{"formula": "Ti2Cd4Ga6Ir7", "sg": "C2/m", "xc": "ML-DFT (PBEsol)", "bulk modulus B_0 [GPa]": 153}
{"formula": "CuAs", "sg": "P4_2/mmc", "case": "(0 0 1) surface plane", "xc": "ML-DFT (r2SCAN)", "work function [eV]": 4.9}
{"formula": "largely disordered PdTl on amorphous ZrO2 with 7 O/nm² between them", "xc": "ML-DFT (r2SCAN)", "remark": "a learned potential made the glass; this method failed a lab check", "effective metal work function [eV]": 5.6}
{"formula": "Pd12Ge5", "sg": "I4/m", "case": "(1 1 0) surface plane", "xc": "ML-DFT (r2SCAN)", "surface energy [J/m^2]": 1.3}
{"formula": "tetragonal SnO2(100) on top of cubic InP(100)", "xc": "ML-r²SCAN+rVV10 with HSE06 band edges", "VBM of SnO2 relative to InP [eV]": -2.6}
{"formula": "tetragonal NbAs(001)/rhombohedral Al2O3(0001) interface, coincidence cell 3", "xc": "ML-r²SCAN+rVV10", "remark": "this method failed a lab check", "work of separation [J/m^2]": 1.9}
{"formula": "Co4PdIn5", "sg": "P4/mmm", "xc": "ML-DFT (r2SCAN)", "free-carrier plasma frequency [eV]": 3.3}
{"formula": "CsRbTl2Te4", "sg": "P4mm", "xc": "ML-r²SCAN+rVV10", "ΔE_f [eV/atom]": -0.7}